Estimates, from a fitted model

Table. ML-estimated volume per atom [Å³/atom].
KNaBe2Si4O10F2 = 12.32
CdIn4P4S = 25.4
Mg2Li12As7 = 17.37
NdCNO2 = 12.80
H2MnRb2Se5 = 26.5
ytterbium(II) iodide = 41.5
InS3Sn4H2 = 22.7
BaNiAu = 24.2
Sr2ZrEuCu2O8 = 12.70
CaAgP3O9 = 13.22
SrGeN2 = 14.65
CsWO2F3 = 17.59
Al4Yb = 20.1
Sr2Ag4H6O4F = 12.53
AsSnPd = 19.50
Cs0.94O2Rb0.06 (space group I4/mmm, tetragonal) = 24.7
Na2Cd2Ge2S7 (space group P2_1/c, monoclinic) = 24.1
HLaCoC6N6 = 16.14
MgSbF7 = 13.82
Ba2GeO4F2 = 15.90
Ce8Sc2S15 = 23.6
K3YSi3H2O10 = 13.94
Se2AgH8Hf6N6 = 11.37
MgAl3 = 18.04
BaSr2GaS4Cl = 25.4
Ca10Ge3H4O18 = 12.68
Sr2NbNi2ClO8 = 13.14
Y2Mn5Ge4O19 = 11.67
BeLa2Se4 = 24.5
Li4TiGe2 = 16.62
SH7SrTl3O2Br2 = 17.77
Ni0.5Co0.75Si (space group P213) = 11.31